Predictions of a model fitted to DFT for possibly hypothetical materials (not first-principles results)

## body-centered cubic W (110) with a LaPd<sub>3</sub> (111) overlayer
ML-r2SCAN+rVV10 results
contact potential: -1.28 eV

## P4/mmm NbIr(100) on Pm-3m SrTl(111)
ML-r2SCAN+rVV10 results
contact potential: 0.93 eV

## CuMnAs (001) with an IrSi (101) overlayer
ML-r2SCAN+rVV10 results
contact potential: 0.48 eV

## Zr<sub>2</sub>Si (001) with a HfTe<sub>3</sub> (001) overlayer
ML-r2SCAN+rVV10 results
contact potential: 0.79 eV

## Ti<sub>3</sub>O (0001) with a body-centered cubic W (111) overlayer
ML-r2SCAN+rVV10 results
contact potential: -0.30 eV

## Al (111) with a HoMg (100) overlayer
ML-r2SCAN+rVV10 results
contact potential: -1.09 eV

## P63/mmc Ru2B3(10-12) on I4/mmm TiAl3(001)
ML-r2SCAN+rVV10 results
contact potential: 0.73 eV

## Ir (111) with a Pt<sub>3</sub>Te<sub>4</sub> (0001) overlayer
ML-r2SCAN+rVV10 results
contact potential: -0.90 eV

## P4/mmm NbRu(110) on Im-3m Mo(100)
ML-r2SCAN+rVV10 results
contact potential: 0.52 eV

## Y<sub>2</sub>C (0001) with a NiSb<sub>2</sub> (010) overlayer
ML-r2SCAN+rVV10 results
contact potential: 0.77 eV

## Cu (111) with a FePt (001) overlayer
ML-r2SCAN+rVV10 results
contact potential: -0.27 eV

## NbP (103) with a CoSi<sub>2</sub> (111) overlayer
ML-r2SCAN+rVV10 results
contact potential: 0.24 eV